Calculated results with some random noise added

* HfZrO4 (space group Pc), Al on the Zr sublattice and one W atom in place of a host Hf atom side by side, an ordered alloy: approximate HSE06 energy lowering upon pairing, Al_Zr(-1) + W_Hf(-2) → Al_Zr–W_Hf(-3) 0.28 eV
* 4H-silicon carbide, vanadium substituting for Si neighboring a C-on-Si antisite defect: approximate HSE06 binding energy of the complex (neutral pair from neutral constituents, positive = bound) 0.05 eV
* diamond cubic Si, nearest-neighbor pair of Zn replacing a Si atom and a Pt atom occupying a Si site: approximate HSE06 charge-neutral pair binding energy 2.41 eV
* polar orthorhombic HfO2, C_O-V_O pair: approximate HSE06 binding energy (positive if they attract) (C_O(+1) + v_O(+2) → C_O–v_O(+3)) 0.25 eV
* InGaZnO4 (space group P2/m), Sn on In's site next to Sn on In's site, an ordered alloy: approximate HSE06 binding energy associated with Sn_In(+1) + Sn_In(+1) → Sn_In–Sn_In(+2) -0.46 eV
* w-AlN, Ca_Al-Y_Al complex: approximate HSE06 binding energy evaluated at the valence band's top -0.15 eV
* β-Ga2O3, substitutional Al on the Ga sublattice paired with substitutional Ti on the Ga sublattice: approximate HSE06 reaction energy gain for Al_Ga(0) + Ti_Ga(+1) → Al_Ga–Ti_Ga(+1) 0.11 eV
* α-quartz SiO2, nearest-neighbour pair of C occupying one Si site and the Mg-on-Si substitution: approximate HSE06 (remark: C_Si–Mg_Si can rearrange into a lower defect) binding energy (positive if they attract) (C_Si(0) + Mg_Si(-2) → C_Si–Mg_Si(-2)) 0.76 eV